Compound	Space group	System	Theory	Remark	Result
KCa2GeO4F	Pnma	-	ML-HSE	-	estimated bandgap 5.94 eV
RbO(001)/RhF3(10-14) interface	-	-	ML-r2SCAN+rVV10 with HSE06 band edges	-	valence band offset of RbO with respect to RhF3 1.16 eV
Sr3Zn2Ga6Cu4	R3m	-	ML-r²SCAN	-	plasma frequency ωp 4.69 eV
U4Zn9B4Pt3	Immm	-	ML-GGA-PBEsol	-	room-temperature resistivity 119 μΩ cm
TiO2	F-43m	V_{O} migration, ion charge: -2, path: the easiest	ML-r2SCAN on a learned potential's paths	-	activation energy for migration 0.74 eV
RhPSe	Pbca	-	ML-r²SCAN	-	isotopically pure average lattice thermal conductivity at 300 K (r2SCAN, BTE) 27.8 W m⁻¹ K⁻¹
NiSn6O8	Fm-3m	-	ML-r²SCAN	-	effective mass (holes) 1.25 m0
monolayer SnSe2 on Rh(100)	-	-	ML-r2SCAN+rVV10 with HSE06 band edges	this method failed a lab check	ΦBn 0.26 eV
GeO	P63mc	-	ML-HSEsol	-	estimated bandgap 2.39 eV
RbCrUO6	P21/c	-	ML-HSE	-	high-frequency dielectric constant 3.29
crystalline Sb3AlN4 gate electrode on HfO2	-	-	ML-r²SCAN	a learned potential made the glass; this method failed a lab check	effective metal work function 4.10 eV
monoclinic CdTeO3	-	-	ML-r²SCAN	-	electron effective mass 1.46 m0
Mg3Ga6As8	Pmm2	(1 1 2) face	ML-r²SCAN	-	ionisation energy 5.18 eV
Y2Rh4GeSi3	P-4m2	(1 1 2) face	ML-r²SCAN	-	vacuum work function 4.17 eV
Ca2NbN3	Cmce	V_{N}^0, N-rich	ML-GGA-PBEsol	-	defect formation enthalpy ΔHf 3.42 eV
a-Y–Si–W–O–N (14.8 at.% Y, 12.3 at.% Si, 8.1 at.% W, 51.8 at.% O and 12.9 at.% N)	-	-	ML-r2SCAN+rVV10	a learned potential made the glass	density (d) 5.04 g/cm^3